At the ML-r2SCAN+rVV10 level, amorphous Sn58In22Ga20 oxide (remark: a learned potential made the glass) shows a Young modulus of 125 GPa.
At the ML-HSE06 + spin-orbit coupling level, the junction between GaSb and Zn₀.₆₂₅Mg₀.₃₇₅Se₀.₁₈₇₅Te₀.₈₁₂₅, strained to InAs (001) (remark: this method failed a lab check) shows a valence band step from Zn₀.₆₂₅Mg₀.₃₇₅Se₀.₁₈₇₅Te₀.₈₁₂₅ to GaSb of 1.12 eV.
At the ML-RPBE level, a (001)-oriented surface of MgInP₂Pt₂ [#11] shows a hydrogen adsorption energy calculated with the RPBE functional of -0.13 eV.
At the ML-HSE06, on the structure from r2SCAN level, Li₃Sr₂CuSi₂O₈ [#3] shows a HSE06 electronic dielectric constant of 2.94.
At the ML-DFT-r2SCAN level, a (101)-oriented surface of Li₃AuS₂ [#72] (from the bulk band edges) shows an IP of 4.77 eV.
At the ML-r2SCAN+rVV10 with HSE06 band edges level, a film of tetragonal RbAgO(100) on ilmenite-type CaSnO₃(011̄2) shows a valence band step from CaSnO₃ to RbAgO of 1.29 eV.
According to ML-DFT-r2SCAN, ScMg₃Ir₂ [#12] has a Drude plasma frequency of 3.45 eV.
According to ML-DFT-r2SCAN, Ir and Zn on each other's sites in Zn₁₁Ni₁₁Ir₃ [#55] (charge: 0) has a close anti-site pair energy of 0.00 eV.
According to ML-r2SCAN+rVV10, Pd(111) bonded to TiSi(110) (remark: this method failed a lab check) has a W_sep of 4.11 J m⁻².
At the ML-DFT-r2SCAN level, a (100)-oriented surface of ScPtTe [#216] shows a WF of 4.05 eV.
According to ML-r2SCAN+rVV10, a Ni(111) contact to single-layer ZrSe₂ has an unrelaxed work of adhesion of 1.33 J m⁻².
At the ML-r2SCAN+rVV10 level, Si₆H₈Ag₂F₆N₄ [#15] shows a m_h of 2.72 m_0.
According to ML-DFT-r2SCAN, Pt3Mg on amorphous SiO2 (remark: a learned potential made the glass; this method failed a lab check) has an eWF of 4.11 eV.
According to ML-DFT-r2SCAN, Zr6AuIn [Pm-3] has a Drude plasma frequency of 3.19 eV.
According to ML-HSE06 + spin-orbit coupling, GaAs/AlAs0.8125Sb0.1875 on GaP(001) (remark: this method failed a lab check) has a conduction band step from GaAs to AlAs₀.₈₁₂₅Sb₀.₁₈₇₅ of -0.56 eV.
At the ML-r2SCAN+U and HSE06 level, RbK2FeV2O8 [P-3] shows a high-frequency dielectric constant of 3.40.
At the ML-RPBE level, a (112̄0)-oriented surface of NiO (nickelous oxide) [#194] shows a hydrogen adsorption energy calculated with the RPBE functional of -0.37 eV.
At the ML-r2SCAN with HSE06 band edges level, the NiSi/α-Ga₂O₃(0001) metal-semiconductor junction (remark: this method failed a lab check) shows an n-type Schottky barrier height of 0.44 eV.
According to ML-r2SCAN with HSE06 band edges, ScPd2Ga on 6H-SiC(000-1) (remark: this method failed a lab check) has an n-type Schottky barrier height of 1.26 eV.
According to ML-r2SCAN+rVV10 with HSE06 band edges, a Ti₂CCl₂ contact to single-layer BiOBr (remark: this method failed a lab check) has an n-type Schottky barrier height of -0.09 eV.
At the ML-DFT-r2SCAN level, a dilute Mn solute in Hg (quicksilver) [#194] shows a solution enthalpy referenced to the pure solute element of 0.38 eV.
At the ML-DFT-HSE06 level, a (010)-oriented surface of C₁₂H₈OCl₁₀ [#7] (from the bulk band edges) shows an IP of 6.70 eV.
According to ML-r2SCAN+U, Mn₂VMoO₁₁F [#14] has a m_e* of 4.9 m_0.
At the ML-DFT-r2SCAN level, a (0001)-oriented surface of HgCaO₂ [#166] shows an IP of 5.20 eV.